Estimates, from a fitted model

For each compound: ML-estimated static relative permittivity; ML-estimated band gap [eV]
K₃LiSiSe₄ 7.7 3.0
BaSn₀.₇Zr₀.₃O₃ 22.3 4.1
Sr₄YFe₃O₁₀ 18.6 2.3
CeSbO₄ 14.4 3.0
SrSiMoO6 14.5 3.3
NaMnSbO₄ 10.3 2.5
Sr₅Ta₂.₇Nb₁.₃O₁₅ 33.8 4.1
K₃AuO₃ 6.9 2.3
Cs3LaBe3P6O21 6.3 7.2
Ba2Sm0.8Er0.2NbCe0.018O6.036 43.2 3.8
In₁.₉₄Ir₀.₀₆O₃ 12.0 3.0
Ba0.27Sr0.73TiO3 568 3.3
NaTi₂Y₀.₃Bi₀.₇O₆ 199 3.2
Ba₄Zn₂Si₅P₂O₂₁ 8.2 6.1
Sr₂HReO₆ (space group Fm3̄m) 16.4 2.6
ZrCr0.1W1.9O8 11.6 3.8
CsNdP₂O₇ 8.4 6.7
Na₂LaMn₂F₉ 9.3 6.2
LiAlNiF6 5.8 6.1
ScVO₃ 16.4 1.6
Ca₀.₂₂Sr₀.₇₈MnO₃ 41.9 1.9
RbScAs2HAuO9 8.3 2.9
CuSnS₃ 13.9 1.2
Ba₂CdSi₂O₇ 9.8 5.1
La₆PbPdO₁₂ 20.8 1.7
Er₂Cr₂SiO₈ 12.7 3.5
LaZnCoO4 18.5 2.0
Ba2HoNb0.94Sb0.06Ce0.018O6.04 36.3 3.7
Na₃VO₄ (trisodium vanadate) 6.9 3.7